Estimated by a model fitted to DFT

When TmAu(111) [Pm-3m] on a Ba2CaWO6(110) [I4/m] substrate is calculated with estimated r²SCAN+rVV10 (remark: this method failed a lab check: work of separation), the work of separation W_sep is 2.13 J/m^2.
We ran estimated r²SCAN+rVV10 on Ti9Se2(010) [Pbam] on an YN(100) [Fm-3m] substrate (remark: this method failed a lab check: work of separation) and found that its work of separation W_sep is 1.89 J/m^2.
We ran estimated r²SCAN+rVV10 on Tl(0001) on HfN(110) (rock salt structure) (remark: this method has passed no lab check, and failed one on pairs that react) and found that its work of separation W_sep is 1.95 J/m^2.
We ran estimated r²SCAN+rVV10 on Fm-3m LaTe(100) on P-6m2 WN(10-10) and found that its work of separation W_sep is 2.05 J/m^2.
We ran estimated r²SCAN+rVV10 on CdTe(110) [F-43m] on a PdS(101) [P42/m] substrate and found that its work of separation W_sep is 1.07 J/m^2.
When Sc3InN(100) [Pm-3m] on a LaOBr(001) [P4/nmm] substrate is calculated with estimated r²SCAN+rVV10 (remark: this method failed a lab check: work of separation), the work of separation W_sep is 0.48 J/m^2.
We ran estimated r²SCAN+rVV10 on Ag2O3(110) [Fdd2] on a KN3(112) [I4/mcm] substrate and found that its work of separation W_sep is 0.86 J/m^2.
When Zr3Al3C5(0001) [P63/mmc] on a LaNi2(111) [Fd-3m] substrate is calculated with estimated r²SCAN+rVV10, the work of separation W_sep is 2.34 J/m^2.
We ran estimated r²SCAN+rVV10 on Hf5Te4(110) [I4/m] on a SrPd2(100) [Fd-3m] substrate and found that its work of separation W_sep is 1.62 J/m^2.
We ran estimated r²SCAN+rVV10 on Im-3m Ra(100) on C2/m Al2O3(100) (remark: this method failed a lab check: work of separation) and found that its work of separation W_sep is 0.41 J/m^2.
When Sc5Si3(0001) [P63/mcm] on a Ti5Al2C3(0001) [R-3m] substrate is calculated with estimated r²SCAN+rVV10, the work of separation W_sep is 3.51 J/m^2.
When NbO(100) [Pm-3m] on a CoAl(100) [Pm-3m] substrate is calculated with estimated r²SCAN+rVV10, the work of separation W_sep is 5.04 J/m^2.
When ScPd3(100) [Pm-3m] on a Nb(111) [Im-3m] substrate is calculated with estimated r²SCAN+rVV10, the work of separation W_sep is 3.71 J/m^2.
We ran estimated r²SCAN+rVV10 on C2/m Ni3Sn4(100) on P-421c Pd4Se(001) and found that its work of separation W_sep is 3.49 J/m^2.
We ran estimated r²SCAN+rVV10 on CuTe(001) [Pmmn] on a MnGa(001) [P4/mmm] substrate and found that its work of separation W_sep is 1.62 J/m^2.
When Im-3m Fe(110) on R-3c Al2O3(0001) is calculated with estimated r²SCAN+rVV10 (remark: this method failed a lab check: work of separation), the work of separation W_sep is 1.45 J/m^2.